Neural-network predictions for known or invented materials (not first-principles results).

In2Ba3O6 (I4/mmm, No. 139), Sn dopant on an In site (SnIn)
functional: ML-DD-RSH-CAM
remark: further charges may be stable
transition level above valence band (+1/0): 3.12 eV

WMgBa2O6 (Fm-3m, No. 225), C dopant on an O site (CO)
functional: ML-HSE06
remark: further charges may be stable
transition level above valence band (+1/0): 2.78 eV

La(111) on Nb-ended NbB2(0001) (aluminium diboride structure)
functional: ML-r²SCAN+rVV10
remark: this method failed a lab check
work of separation: 3.10 J/m²

SrTi0.75Sn0.25O3/CaSnO3, pseudomorphic on Y0.5Bi0.5GaO3(001)
functional: an ML model of a dielectric-dependent hybrid+SOC
remark: this method failed a lab check
electron barrier from the first layer into the second: 0.65 eV

Co5Y2B4 (Fmmm, No. 69)
functional: ML-r2SCAN
bulk modulus: 193 GPa

amorphous Ag73Ga11B9Sn7 oxide
functional: ML-r²SCAN+rVV10
remark: a learned potential made the glass
density: 6.83 g/cm³

SiAs4Se8 (F-43m), (100) surface
functional: ML-r²SCAN+rVV10
ionization potential: 5.22 eV

KAgS2O8 (P1, No. 1)
functional: ML-r2SCAN
estimated band gap: 0.80 eV

Mn2Ca7Si6O21 (R-3, No. 148)
functional: ML-r2SCAN
shear modulus: 48.8 GPa

Ga0.875In0.125P/In0.25Ga0.75As0.3125P0.6875, pseudomorphic on Hg0.3125Mg0.6875S(001)
functional: ML-HSE06+SOC
remark: this method failed a lab check
electron barrier from the first layer into the second: -0.03 eV

RuWZn2O6 (P21/c, No. 14)
functional: ML-r²SCAN+U
bulk modulus: 212 GPa

CuPd3Ca4 (Pmm2, No. 25)
functional: ML-r2SCAN
energy of formation: -0.55 eV per atom